# Machine-learning estimates for known or invented materials (not first-principles results)

[ML-r2SCAN meta-GGA] MgZn3CoSn2Rh2 in P-3m1, No. 164: ΔH_f = -0.25 eV/atom
[ML-r2SCAN meta-GGA] Rb3P11 in Pbcn, No. 60: ΔH_f = -0.40 eV/atom
[ML-DFT (PBEsol)] Nb8N9 in I-4m2: ΔH_f = -1.27 eV/atom
[ML-r²SCAN+rVV10] Ta9VCr2Te16Se8 in R-3m, No. 166: ΔH_f = -0.56 eV/atom